Estimated by a model fitted to DFT

At the ML-predicted r2SCAN+rVV10 level, sodium chloride (110) [Fm-3m] covered by Sc5Si3 (10-10) [P6_3/mcm] (remark: this method failed a lab check: work of separation) shows a work of separation of 0.8 J/m².
According to ML-predicted r2SCAN+rVV10, Fm-3m VN(100) on C2/m CuAl(10-1) has a work of separation of 1.35 J/m².
At the ML-predicted r2SCAN+rVV10 level, K(110) on KMgF3(110) (cubic perovskite structure) (remark: this method failed a lab check: a work of adhesion's change between two substrates) shows a work of separation of 0.38 J/m².
According to ML-predicted r2SCAN+rVV10, calcium (001) on B-terminated aluminium diboride-structured vanadium diboride (0001) (remark: this method has passed no lab check, and failed one on pairs that react) has a work of separation of 2.97 J/m².
At the ML-predicted r2SCAN+rVV10 level, platinum (111) on α-MoB-structured tungsten monoboride (112) (remark: this method has passed no lab check, and failed one on pairs that react) shows a work of separation of 4.35 J/m².
According to ML-predicted r2SCAN+rVV10, YCu5 (0001) [P6/mmm] covered by yttrium monosilicide (010) [Cmcm] has a work of separation of 2.49 J/m².
At the ML-predicted r2SCAN+rVV10 level, actinium dihydride (110) [Fm-3m] covered by dimolybdenum carbide (010) [Pbcn] shows a work of separation of 1.95 J/m².
According to ML-predicted r2SCAN+rVV10, Pm-3m TmAu(110) on Im-3m Cr(110) has a work of separation of 2.86 J/m².
According to ML-predicted r2SCAN+rVV10, cadmium (0001) on Ti-terminated 211 MAX-structured Ti2AlN (0001) (remark: this method has passed no lab check, and failed one on pairs that react) has a work of separation of 3.05 J/m².
According to ML-predicted r2SCAN+rVV10, calcium chloride (010) [Pnnm] covered by yttrium monoselenide (100) [Fm-3m] (remark: this method failed a lab check: work of separation) has a work of separation of 0.65 J/m².
According to ML-predicted r2SCAN+rVV10, rhodium (111) on ζ-Fe2N-structured dimolybdenum carbide (111) (remark: this method has passed no lab check, and failed one on pairs that react) has a work of separation of 4.14 J/m².
At the ML-predicted r2SCAN+rVV10 level, zirconium ditelluride (0001) [P-3m1] covered by diplatinum silicide (112) [I4/mmm] shows a work of separation of 0.78 J/m².
According to ML-predicted r2SCAN+rVV10, P6422 TaSi2(0001) on Fm-3m Ag(100) has a work of separation of 2.41 J/m².
At the ML-predicted r2SCAN+rVV10 level, Pm-3m CsCl(100) on P-4m2 InGaP2(001) [zincblende (100)] shows a work of separation of 0.45 J/m².
At the ML-predicted r2SCAN+rVV10 level, KSmS2 (10-14) [R-3m] covered by potassium uranate (001) [I4/mmm] shows a work of separation of 0.66 J/m².
At the ML-predicted r2SCAN+rVV10 level, nickel fluoride (100) [P4_2/mnm] covered by dimolybdenum carbide (111) [Pbcn] (remark: this method failed a lab check: work of separation) shows a work of separation of 1.04 J/m².
According to ML-predicted r2SCAN+rVV10, cobalt (0001) [P6_3/mmc] covered by PtSn2 (111) [Fm-3m] has a work of separation of 2.06 J/m².
At the ML-predicted r2SCAN+rVV10 level, chromium triiodide (0001) [R-3] covered by tungsten ditelluride (001) [Pmn2_1] (remark: this method failed a lab check: work of separation) shows a work of separation of 0.28 J/m².
According to ML-predicted r2SCAN+rVV10, yttrium disilicide (11-20) [P6/mmm] covered by tungsten carbide (10-10) [P-6m2] has a work of separation of 2.65 J/m².
According to ML-predicted r2SCAN+rVV10, P63/mmc WB2(0001) on Fm-3m DyH2(111) has a work of separation of 2.99 J/m².
At the ML-predicted r2SCAN+rVV10 level, CaCd2As2 (0001) [P-3m1] covered by copper (111) [Fm-3m] (remark: this method failed a lab check: work of separation) shows a work of separation of 1.44 J/m².
At the ML-predicted r2SCAN+rVV10 level, LaPd3 (100) [Pm-3m] covered by trinickel diselenide (10-11) [R32] shows a work of separation of 2.17 J/m².
At the ML-predicted r2SCAN+rVV10 level, antimony (01-15) [R-3m] covered by zirconium silicon sulfide (001) [P4/nmm] shows a work of separation of 0.3 J/m².
According to ML-predicted r2SCAN+rVV10, Pna21 BeSiN2(010) on P63/mmc BaAgP(0001) has a work of separation of 0.74 J/m².
According to ML-predicted r2SCAN+rVV10, rubidium hexachloroplatinate (100) [Fm-3m] covered by ferric oxide (10-11) [R-3c] has a work of separation of 0.29 J/m².
At the ML-predicted r2SCAN+rVV10 level, Cmcm V2B3(010) on Fm-3m Au(100) shows a work of separation of 4.43 J/m².
At the ML-predicted r2SCAN+rVV10 level, beryllium selenide (110) [F-43m] covered by copper (100) [Fm-3m] (remark: this method failed a lab check: work of separation) shows a work of separation of 1.04 J/m².
According to ML-predicted r2SCAN+rVV10, praseodymium dihydride (110) [Fm-3m] covered by vanadium monoboride (111) [Cmcm] has a work of separation of 2.11 J/m².
According to ML-predicted r2SCAN+rVV10, palladium (111) [Fm-3m] covered by tantalum tetratelluride (100) [P4/mcc] has a work of separation of 1.74 J/m².
According to ML-predicted r2SCAN+rVV10, indium antimonide (110) [F-43m] covered by tantalum diboride (10-11) [P6/mmm] (remark: this method failed a lab check: work of separation) has a work of separation of 1.07 J/m².
At the ML-predicted r2SCAN+rVV10 level, lithium zinc nitride (110) [F-43m] covered by YAG (110) [Ia-3d] shows a work of separation of 2.27 J/m².
At the ML-predicted r2SCAN+rVV10 level, calcium scandate (001) [Pnma] covered by Ca4P2O (001) [I4/mmm] shows a work of separation of 0.97 J/m².